compound	symmetry	functional	absolute hydrostatic piezoelectric constant dh [pC/N]
YCu2Si16Ge13As5	P21	ML-r2SCAN	1.07